Machine-learned estimates follow: all values approximate what the named method would give, and none is a calculation or measurement. Some random noise has been added.

For the binding energy for the Sr-on-Al substitution paired with Ga at a site normally held by Al at nearest-neighbour distance in LaAlO3 (remark: all defects neutral), the ML-predicted HSE06 value is 0.55 eV.
Here the binding energy (cost of moving the two defects far apart, all species neutral) for one N atom in place of a host O atom as a nearest neighbour of an interstitial Sc atom in wurtzite BeO is given by ML-predicted HSE06 as about 7.4 eV.
In the ML-predicted HSE06 description of the first-neighbour pair formed by the Pd interstitial and Te on the As sublattice in zinc-blende BAs, the complex binding energy (sum of the two neutral formation energies minus that of the neutral pair) is 0.53 eV.
For the pairwise binding energy of an extra W atom between lattice sites next to the Pd_Ti substitutional defect in anatase TiO2 (remark: all defects neutral), ML-predicted HSE06 yields 6.0 eV.
With exchange and correlation described by ML-predicted HSE06, the complex binding energy (sum of the two neutral formation energies minus that of the neutral pair) for interstitial Na and the Na_i defect in adjacent positions in the zinc-blende AlAs lattice is 1.1 eV.
Property: defect-pair binding energy (all species neutral, positive for attraction); system: Sn at a site normally held by Si as a nearest neighbour of a vacancy on the Si sublattice in SiO2; ML-predicted HSE06 value: about 2.37 eV.
The ML-predicted HSE06 functional places the pair dissociation energy (energy needed to split the neutral pair into isolated neutral defects) for the Se_O substitutional defect paired with substitutional Sc on the Al site at nearest-neighbour distance in α-Al2O3 at about 0.3 eV.
ML-predicted HSE06 predicts the defect-pair binding energy for monoclinic HfO2 with the Sr-on-Hf substitution sitting right next to a single Se atom replacing O (remark: all defects neutral) to be 1.7 eV.
At the ML-predicted HSE06 level, the defect-pair binding energy for zinc-blende ZnSe with the Zn_i defect sitting right next to Bi occupying one Se site (remark: all defects neutral) is 2.0 eV.
